A fitted model's guesses for possibly hypothetical materials:

* Cs2AgMnF6 (I4/mmm, tetragonal): ML-r2SCAN+U CBM effective mass 1.81 m_e
* film of PbTe(100) on GaPO4(0001): ML-r2SCAN+rVV10 with HSE06 band edges valence-band offset (PbTe minus GaPO4) 3.52 eV